Estimated by a model fitted to DFT

- SrRuO₃(010)/WC(101̄0): ML-estimated r2SCAN+rVV10 work of separation 2.86 J/m²
- Li(110)/VSi₂(0001) (C40 structure) stack: ML-estimated r2SCAN+rVV10 (remark: this method has passed no lab check, and failed one on pairs that react) work of separation 1.8 J/m²